Q: What does ML-r2SCAN+rVV10 give for non-crystalline BN:H (40 at.% B, 15 at.% N and 45 at.% H, 2.139 g/cc) (remark: a learned potential made the glass)?
A: The Young's modulus is 228 GPa.

Task: estimate the ML-r2SCAN+rVV10 result for amorphous Co75La9Ti8P8 oxide (remark: a learned potential made the glass).
Answer: Young's modulus 95 GPa

Q: What does ML-r2SCAN+rVV10 give for amorphous C33H23Si32B12 at 2.168 g/cm³ (remark: a learned potential made the glass)?
A: The Young's modulus is 152 GPa.

Q: What does ML-r2SCAN+rVV10 give for non-crystalline Hf<sub>25.2</sub>B<sub>7.3</sub>Ge<sub>2.1</sub>O<sub>65.5</sub> (remark: a learned potential made the glass)?
A: The Young's modulus is 128 GPa.

Task: estimate the ML-r2SCAN+rVV10 result for non-crystalline Ta<sub>16.9</sub>Al<sub>12.8</sub>Y<sub>4.8</sub>O<sub>58.9</sub>N<sub>6.5</sub> (remark: a learned potential made the glass).
Answer: Young's modulus 120 GPa

Q: What does ML-r2SCAN+rVV10 give for amorphous C50Nb37Te13 oxide (remark: a learned potential made the glass)?
A: The Young's modulus is 50.6 GPa.

Task: estimate the ML-r2SCAN+rVV10 result for non-crystalline AgSiTe (atomic ratio Ag:Si:Te = 18:34:48) (remark: a learned potential made the glass).
Answer: Young's modulus 35.1 GPa

Task: estimate the ML-r2SCAN result for amorphous W43Ni36Zr21 (remark: a learned potential made the glass; the modulus is about 15% above a fully relaxed glass's).
Answer: Young's modulus 143 GPa

Q: What does ML-r2SCAN+rVV10 give for non-crystalline Zr<sub>29.3</sub>Ba<sub>4.7</sub>Na<sub>1.8</sub>O<sub>64.2</sub> (remark: a learned potential made the glass)?
A: The Young's modulus is 111 GPa.

Task: estimate the ML-r2SCAN result for a-WZrB (atomic ratio W:Zr:B = 51:25:24) (remark: a learned potential made the glass; the modulus is about 15% above a fully relaxed glass's).
Answer: Young's modulus 190 GPa

Q: What does ML-r2SCAN+rVV10 give for amorphous Ga49Te51 (remark: a learned potential made the glass)?
A: The Young's modulus is 36.9 GPa.

Task: estimate the ML-r2SCAN+rVV10 result for non-crystalline YSbTeSe (atomic ratio Y:Sb:Te:Se = 45:29:7:19) (remark: a learned potential made the glass).
Answer: Young's modulus 52.9 GPa

Task: estimate the ML-r2SCAN+rVV10 result for non-crystalline Hf<sub>19.9</sub>Si<sub>11.5</sub>B<sub>2.4</sub>O<sub>66.3</sub> (remark: a learned potential made the glass).
Answer: Young's modulus 103 GPa

Task: estimate the ML-r2SCAN+rVV10 result for non-crystalline Ge<sub>19.3</sub>Zr<sub>14</sub>O<sub>66.7</sub> (remark: a learned potential made the glass).
Answer: Young's modulus 86 GPa

Q: What does ML-r2SCAN+rVV10 give for non-crystalline GeAsPSe (atomic ratio Ge:As:P:Se = 12:27:22:39) (remark: a learned potential made the glass)?
A: The Young's modulus is 21.5 GPa.

Q: What does ML-r2SCAN+rVV10 give for non-crystalline GaInSe (atomic ratio Ga:In:Se = 26:26:48) (remark: a learned potential made the glass)?
A: The Young's modulus is 42.8 GPa.

Task: estimate the ML-r2SCAN+rVV10 result for non-crystalline GeTeSe (atomic ratio Ge:Te:Se = 52:37:11) (remark: a learned potential made the glass).
Answer: Young's modulus 31.4 GPa

Q: What does ML-r2SCAN give for amorphous Fe60B37N3 (remark: a learned potential made the glass; the modulus is about 15% above a fully relaxed glass's)?
A: The Young's modulus is 224 GPa.

Q: What does ML-r2SCAN+rVV10 give for amorphous Al65Si19Bi16 oxide (remark: a learned potential made the glass)?
A: The Young's modulus is 108 GPa.

Task: estimate the ML-r2SCAN+rVV10 result for non-crystalline B<sub>25.6</sub>Ti<sub>11</sub>Si<sub>4.1</sub>O<sub>41.6</sub>N<sub>17.8</sub> (remark: a learned potential made the glass).
Answer: Young's modulus 83 GPa

Q: What does ML-r2SCAN+rVV10 give for a-AgIn (atomic ratio Ag:In = 56:44) (remark: a learned potential made the glass)?
A: The Young's modulus is 52.5 GPa.

Task: estimate the ML-r2SCAN+rVV10 result for non-crystalline SnTiSe (atomic ratio Sn:Ti:Se = 35:13:52) (remark: a learned potential made the glass).
Answer: Young's modulus 29.1 GPa

Q: What does ML-r2SCAN+rVV10 give for non-crystalline TiCaBH (atomic ratio Ti:Ca:B:H = 40:16:12:32, 2.040 g/cc) (remark: a learned potential made the glass)?
A: The Young's modulus is 76 GPa.

Task: estimate the ML-r2SCAN+rVV10 result for non-crystalline AgSiP (atomic ratio Ag:Si:P = 10:3:87) (remark: a learned potential made the glass).
Answer: Young's modulus 49.9 GPa